Output of a DFT surrogate for possibly hypothetical materials (not calculations):

[ML-r2SCAN] Ca2NbInW2O12 (space group P2_1/c), neutral vacancy on the O sublattice, O-rich: defect formation energy = 4.77 eV
[ML-r2SCAN] YTaIr2Sb2 (space group Pmn2_1), neutral vacancy on the Ir sublattice, Ir-rich: defect formation energy = 2.99 eV
[ML-r2SCAN] ZrTa4Ga2O9 (space group P2/m), neutral vacancy on the O sublattice, O-rich: defect formation energy = 5.45 eV
[ML-r2SCAN] Ag2MgSnSe4 (space group I-42m), neutral vacancy on the Se sublattice, Se-rich: defect formation energy = 1.83 eV
[ML-r2SCAN] Sc2PdSi3 (space group Pmmn), neutral vacancy on the Pd sublattice, Pd-rich: defect formation energy = 2.40 eV
[ML-r2SCAN] Ni5GeP (space group P4/mmm), neutral vacancy on the Ge sublattice, Ge-rich: defect formation energy = 2.10 eV
[ML-r2SCAN] Ti3MoN (space group Pm-3m), neutral N vacancy, N-rich: defect formation energy = 4.40 eV
[ML-r2SCAN] C8H18N4O5 (space group C2), neutral vacancy on the C sublattice, C-rich: defect formation energy = 0.72 eV
[ML-r2SCAN] Rb2Hg3Te4 (space group Ibam), neutral vacancy on the Te sublattice, Te-rich: defect formation energy = 1.23 eV
[ML-r2SCAN] DyIrPb (space group P-62m), neutral vacancy on the Dy sublattice, Dy-rich: defect formation energy = 3.88 eV
[ML-r2SCAN] Cu3MoO6 (space group Pa-3), neutral vacancy on the Cu sublattice, Cu-rich: defect formation energy = 2.53 eV
[ML-r2SCAN] Fe3Ta2S8 (space group R-3m), neutral vacancy on the Fe sublattice, Fe-rich: defect formation energy = 0.88 eV